## CdSe(10-10)/NbB2 interface
ML-r2SCAN with HSE06 band edges results
remark: this method failed a lab check
Schottky barrier Φn: -0.20 eV

## Si(111)/TaV2 interface, with Sb segregation
ML-r2SCAN with HSE06 band edges results
remark: this method failed a lab check
Schottky barrier Φn: 0.36 eV

## GaN(000-1)/FeGe interface
ML-r2SCAN with HSE06 band edges results
remark: this method failed a lab check
Schottky barrier Φn: 0.33 eV

## Hf4CuSi4 on c-BN(001)
ML-r2SCAN with HSE06 band edges results
remark: this method failed a lab check
Schottky barrier Φn: 3.12 eV

## O-terminated diamond(110)/PtSn4 interface
ML-r2SCAN with HSE06 band edges results
remark: this method failed a lab check
Schottky barrier Φn: 3.83 eV

## ZrNi2Si2 on InGaP2(110)
ML-r2SCAN with HSE06 band edges results
remark: this method failed a lab check
Schottky barrier Φn: 0.79 eV

## Si(110)/Pd3P interface
ML-r2SCAN with HSE06 band edges results
remark: this method failed a lab check
Schottky barrier Φn: 0.59 eV

## GaAs(110)/Gd3Si5 interface
ML-r2SCAN with HSE06 band edges results
remark: this method failed a lab check; 4f levels left out
Schottky barrier Φn: 0.52 eV

## V3Sn on BAs(001)
ML-r2SCAN with HSE06 band edges results
remark: this method failed a lab check
Schottky barrier Φn: 1.14 eV

## diamond(100)/NbNi3 interface
ML-r2SCAN with HSE06 band edges results
remark: this method failed a lab check
Schottky barrier Φn: 4.32 eV

## AlGaN2(000-1)/TiCr2 interface
ML-r2SCAN with HSE06 band edges results
remark: this method failed a lab check
Schottky barrier Φn: 1.30 eV

## Ti2Ga on In2AsP(110)
ML-r2SCAN with HSE06 band edges results
remark: this method failed a lab check
Schottky barrier Φn: -0.15 eV

## OsO2 on AlGaN2(000-1)
ML-r2SCAN with HSE06 band edges results
remark: this method failed a lab check
Schottky barrier Φn: 2.86 eV

## LaPb3 on 3C-SiC(001)
ML-r2SCAN with HSE06 band edges results
remark: this method failed a lab check
Schottky barrier Φn: 0.41 eV

## GaN(10-10)/NiSb2 interface
ML-r2SCAN with HSE06 band edges results
remark: this method failed a lab check
Schottky barrier Φn: 1.09 eV

## AuSn on O-terminated diamond(001)
ML-r2SCAN with HSE06 band edges results
remark: this method failed a lab check
Schottky barrier Φn: 3.09 eV

## GaSb(100)/Co2Si interface
ML-r2SCAN with HSE06 band edges results
remark: this method failed a lab check
Schottky barrier Φn: 0.40 eV

## AlN(10-10)/CaSi2 interface
ML-r2SCAN with HSE06 band edges results
remark: this method failed a lab check
Schottky barrier Φn: 2.21 eV

## AlN(0001)/Y3Ge5 interface
ML-r2SCAN with HSE06 band edges results
remark: this method failed a lab check
Schottky barrier Φn: 2.34 eV

## AlAs(001)/PtCoO2 interface
ML-r2SCAN with HSE06 band edges results
remark: this method failed a lab check
Schottky barrier Φn: 1.23 eV

## ErPt3 on AlN(10-10)
ML-r2SCAN with HSE06 band edges results
remark: this method failed a lab check; 4f levels left out
Schottky barrier Φn: 3.00 eV

## LaSi on diamond(111)
ML-r2SCAN with HSE06 band edges results
remark: this method failed a lab check
Schottky barrier Φn: 3.95 eV

## 4H-SiC(0001)/ZrH interface
ML-r2SCAN with HSE06 band edges results
remark: this method failed a lab check
Schottky barrier Φn: 0.94 eV

## β-Ga2O3(100)/Pt2Si interface
ML-r2SCAN with HSE06 band edges results
remark: this method failed a lab check
Schottky barrier Φn: 0.61 eV